At the ML-r2SCAN level, SnGe7(111) surface (space group P-43m) shows an adsorption energy of H by r2SCAN of -0.4 eV.